Output of a DFT surrogate (not calculations)

amorphous Zr65Hf20Ti15 oxide was studied in ML-r²SCAN+rVV10 (remark: a learned potential made the glass), where its formation energy equals -3.63 eV/atom. Within ML-PBEsol + spin-orbit coupling, intermetallic BaBi₃Pt₆Au₉ (P2₁) is found to have a resistivity at 300 K of 53 μΩ cm.